Properties predicted by machine learning for materials that may not exist (not calculations).

Calculations on Y8InNi2Bi7 [Pm] with ML-r2SCAN+rVV10 yield a smallest principal value of unscreened ħω_p of 1.06 eV.
With ML-r2SCAN meta-GGA, we obtain for BaInPd2P2 [P-3m1] a smallest principal value of unscreened ħω_p of 1.37 eV.
With ML-r2SCAN meta-GGA, we obtain for Y2FeIr3Ge4 [P-4m2] a smallest principal value of unscreened ħω_p of 1.83 eV.
With ML-r2SCAN meta-GGA, we obtain for Sr6Ag3SnPb3N [I4/mmm] a smallest principal value of unscreened ħω_p of 0.99 eV.
Calculations on Ga2BiAs [R3m] with ML-r2SCAN+rVV10 yield a smallest principal value of unscreened ħω_p of 1.17 eV.
Calculations on BiCu2Au3In3 [P-62m] with ML-r2SCAN meta-GGA yield a smallest principal value of unscreened ħω_p of 5.23 eV.
With ML-r2SCAN meta-GGA, we obtain for Ti4N3 [C2/m] a smallest principal value of unscreened ħω_p of 3.23 eV.
With ML-r2SCAN meta-GGA, we obtain for Sr2Sc9Ag2Pd2Au9 [R-3m] a smallest principal value of unscreened ħω_p of 2.06 eV.